Crystal  Space group  System  Theory  Lattice contribution to the thermal conductivity with 100 nm grains [W m-1 K-1]
BaS2  C2/c  for T = 300 K  ML-r2SCAN+rVV10  2.17
Mg2CdSnTeSeS2  P3m1  for T = 300 K  ML-r2SCAN+rVV10  2.21
Mg2Al2O5  R-3m  for T = 300 K  ML-r2SCAN  16.1
MgMnS2O8  C2/m  at 300 K  ML-r2SCAN  2.85
CdAl2S4  I-4  for T = 300 K  ML-r2SCAN+rVV10  3.07
Ba2MgV2O8(OH)  P21/m  for T = 300 K  ML-r2SCAN+U  1.21
ZnCdSb4Te8  P-1  at 300 K  ML-r2SCAN+rVV10  0.61
Sm3MnInS7  P21  for T = 300 K  ML-r2SCAN  0.92
Ca3Co6Pb4F32  P21  for T = 300 K  ML-r2SCAN+U  0.78
Ca2SnS4  I-4  at 300 K  ML-r2SCAN  0.94
TlAgZnGeS4  P-1  for T = 300 K  ML-r2SCAN+rVV10  0.413
In(SeO3)F  P-1  at 300 K  ML-r2SCAN  2.19
B2SeS2  I41md  for T = 300 K  ML-r2SCAN  7.0
Ba3SrGe3O6  P-1  for T = 300 K  ML-r2SCAN+rVV10  1.06
Cs2NiO2  Immm  for T = 300 K  ML-r2SCAN+U  2.63
TlCa5Ge9O24  P-1  for T = 300 K  ML-r2SCAN  1.81
Sr9Hf2Sn3Se2O20  P-1  at 300 K  ML-r2SCAN  1.75
K3V2Br9  P63/mmc  for T = 300 K  ML-r2SCAN+U+rVV10  0.352
Ba6Te3Se2S  C2/m  for T = 300 K  ML-r2SCAN+rVV10  2.41
BaZn3(CoO3)2F2  P-3  for T = 300 K  ML-r2SCAN  2.83
Sm3BeAlS7  P21  for T = 300 K  ML-r2SCAN  1.34
C6H10N18O2  P-1  at 300 K  ML-r2SCAN+rVV10  2.99
K3SrCu7S6  C2/m  for T = 300 K  ML-r2SCAN  0.97
SbOCl3  P-1  at 300 K  ML-r2SCAN+rVV10  0.68
BeS  R3m  for T = 300 K  ML-r2SCAN  42.8
MgRuHfO6  P42nm  for T = 300 K  ML-r2SCAN  3.34
SmSc2O4Br  P4/mmm  at 300 K  ML-r2SCAN  4.8
NaTaN2  I-4  at 300 K  ML-r2SCAN  5.8
Ho2GeO5  Pnma  for T = 300 K  ML-r2SCAN  4.4
La3GdO6  Ia-3  at 300 K  ML-r2SCAN  3.43
Sn2FePdO6  R3  for T = 300 K  ML-r2SCAN+U  4.11
SrCaSi  P4/nmm  for T = 300 K  ML-r2SCAN  2.02